Surrogate-model predictions

Compound  System  Theory  Remark  Result
tetragonal SrTiO3  complex of Hf occupying one Sr site and substitutional Ag on the Ti site at nearest-neighbour separation  ML-estimated HSE06  -  association energy for Ag_Ti(+1) + Hf_Sr(+2) → Ag_Ti–Hf_Sr(+3) 0.23 eV
2H-WSe2  complex of zinc at a tungsten site and a vacancy on the tungsten site  estimated HSE06  shallow levels aren't counted  thermodynamic charge transition level (-1/-2) from the valence band 0.77 eV